Properties predicted by machine learning for possibly hypothetical materials (not calculations):

an ML model of a dielectric-dependent hybrid + spin-orbit coupling run on Ba0.5Pb0.5Hf0.75Ti0.25O3/Sr0.5Pb0.5HfO3 heterostructure on a (001) LaScO3 substrate (remark: this method failed a lab check) finished: conduction band offset ΔEc (positive if lower in Ba0.5Pb0.5Hf0.75Ti0.25O3) = 0.65 eV
ML-r2SCAN+rVV10 with HSE06 band edges run on P312 SrGeTeO6(0001) on Fm-3m BaSe(100), fit 2 finished: valence band offset ΔEv (positive if lower in BaSe) = -2.63 eV
ML-HSE run on C8H4Cu3N7 [C2/c, #15] finished: ΔHf = 0.18 eV atom⁻¹
ML-r2SCAN+rVV10 run on Dy12MoSeO24 [P2_1/c, #14] (remark: 4f levels left out) finished: estimated energy band gap = 2.30 eV
ML-r2SCAN0 run on Ca3Ni2PtO6 [C2/m, #12] (remark: without LO-TO splitting) finished: highest Γ-point phonon frequency = 617 cm^-1
ML-r2SCAN with HSE06 band edges run on SrCN2 [R-3m], interstitial Li, in the growth that favours it most (remark: further charges may be stable) finished: defect formation energy at mid-gap = -0.19 eV
ML-r2SCAN+rVV10 with HSE06 band edges run on KYS2 (10-14) [R-3m] covered by YGa2 (11-20) [P6/mmm], lattice match 2 (remark: this method failed a lab check) finished: electron Schottky barrier = 0.77 eV
ML-r2SCAN+U run on BiNdO3 [R3c, #161] (remark: without LO-TO splitting) finished: highest Γ-point phonon frequency = 597 cm^-1
ML-r²SCAN run on In2MgTi [P4/mmm, #123] finished: compression modulus = 71 GPa
ML-r²SCAN run on zirconium in platinum at 750 K finished: free energy of grain boundary segregation = -0.16 eV
ML-HSE run on Pt3Ga5 [I4/m, #87] finished: estimated energy band gap = 0.00 eV
ML-HSE run on Hg2Ta2O7 [P-1] finished: ion-clamped dielectric constant = 4.56
ML-r2SCAN+rVV10 run on TlCu7S4 [P4/n, #85], at 300 K finished: isotopically pure lattice thermal conductivity = 0.57 W/(m K)
ML-r²SCAN run on CrRh2Pt [I-4m2, #119] finished: compression modulus = 233 GPa
ML-r²SCAN run on bcc tungsten, dilute Ag solute finished: ΔH_sol (elemental solute reference) = 2.68 eV
ML-r2SCAN+rVV10 run on amorphous 49.3Al2O3-26.9SrO-17.9TiO2-6HfO2 (mol%) (remark: a learned potential made the glass) finished: Young's modulus (Y) = 110 GPa
ML-r2SCAN+rVV10 run on Se24H28N2O6 [Imm2, #44] finished: hole effective mass mh* = 3.8 mₑ
ML-r²SCAN run on BaCa4Nb5O15 [P4/mmm, #123] finished: plasma energy = 4.42 eV
ML-r²SCAN run on lanthanum disilicide contact to germanium (001) finished: interfacial energy γ = 0.04 J m⁻²
ML-r2SCAN+rVV10 run on single-layer phosphorene on a ruthenium (10-11) electrode finished: Wad (unrelaxed) = 4.95 J m⁻²
ML-r2SCAN with HSE06's shift run on amorphous Ge7Zr93 (remark: a learned potential made the glass; this method failed a lab check) finished: estimated Tauc optical gap = 2.58 eV
ML-r2SCAN+rVV10 run on amorphous 39.8MgO-27.6TiO2-22.1SiO2-10.5Li2O (mol%) (remark: a learned potential made the glass) finished: formation energy per atom (E_form) = -3.00 eV atom⁻¹
ML-r²SCAN run on HfTa3 [Cmcm] finished: estimated energy band gap = 0.00 eV
ML-r²SCAN run on MgCu2Ga3 [P4/mmm, #123] finished: compression modulus = 83 GPa